Machine-learning estimates, not calculations

Compound  Space group  Case  Functional  Remark  Result
β-SiC  -  nearest-neighbor pair of Ga in place of one Si atom and B at a Si site  estimated HSE06  shallow levels aren't counted  transition level above valence band (0/-1) 0.55 eV
HfZrO4  Pc  H interstitial beside substitutional Mg on the Hf sublattice, an ordered alloy  surrogate HSE06  shallow levels aren't counted  ε(+2/+1) − E_V 0.51 eV
alpha-Al2O3  -  Li_i interstitial beside an yttrium atom occupying an aluminum site  surrogate HSE06  shallow levels aren't counted  ε(+1/-1) referenced to the valence band edge 7.27 eV
monoclinic HfO2  -  single Ni atom replacing Hf and the Ba-on-Hf substitution side by side  estimated HSE06  shallow levels aren't counted  transition level above valence band (0/-1) 1.48 eV